Values estimated by a neural network for real and hypothetical materials

With ML-r2SCAN+rVV10, we obtain for Cd3In3Sb2PSe3 (space group R3m) a κ_L (avg., isotopically pure, 300 K, r2SCAN-BTE) of 4.9 W/mK.
With ML-TASK, we obtain for Sr3Mg3InGaN6 (space group R-3m) an estimated E_gap of 2.11 eV.
With ML-r2SCAN with HSE06 band edges, we obtain for interstitial O in IrTa3O9 (space group P6322) (remark: further charges may be stable) an E(0/-) - E_VBM of 1.16 eV.
Calculations on SrSnO3/LaScO3 on LaInO3(001) with an ML model of a dielectric-dependent hybrid + spin-orbit coupling (remark: this method failed a lab check) yield a valence band lineup (SrSnO3 measured from LaScO3) of -0.56 eV.